Every entry in this file is a machine-learned estimate of what the listed functional would return, not a calculated or measured result. Some random noise has been added.

Based on surrogate r2SCAN+rVV10, the relaxed separation work for Os(0001) on B-ended aluminium diboride-type TiB2(0001) with 1.1e15 atoms/cm² of O where the two meet (remark: this method has passed no lab check, and failed one on pairs that react) is estimated at 1.1 J/m².
Within surrogate HSE06, the binding energy (energy released when two neutral defects form a neutral pair) for a complex of an interstitial Cl atom and H at a site normally held by C at nearest-neighbour separation in 3C-SiC comes to about 5.94 eV.
We consider N at a site normally held by Si placed at the YIn3 (relaxed from COD 1539399)-on-Si(001) interface (remark: an idealized interface), for which the surrogate r2SCAN interfacial dopant segregation energy is -2.8 eV.
The predicted film-substrate work of separation (including relaxation, with the impurity remaining on the surface where it is more stable) for Au(111) in contact with SrMoO4(001) (scheelite structure) across an interface containing B at 1.00 monolayer coverage (remark: not checked against measurements), using surrogate r2SCAN, is 0.4 J/m2.
